Surrogate-model predictions

Calculations on the Pm-3m ScAl3(110)/P6_3/mmc MoS2(0001) interface with ML-r2SCAN+rVV10 (remark: this method failed a lab check: work of separation) yield a work per unit area to separate the interface into two free surfaces of 0.93 J/m².
Calculations on the I4/mmm In(001)/P6_3mc ZnO(0001)B interface with ML-r2SCAN+rVV10 (remark: this method failed a lab check: work of separation) yield a work per unit area to separate the interface into two free surfaces of 1.54 J/m².
Calculations on the Fm-3m HfC(100)/Fd-3m YRh2(100) interface with ML-r2SCAN+rVV10 yield a work per unit area to separate the interface into two free surfaces of 2.74 J/m².
Calculations on the Fm-3m Ar(100)/Cmce BaSiN2(010) interface with ML-r2SCAN+rVV10 yield a work per unit area to separate the interface into two free surfaces of 0.18 J/m².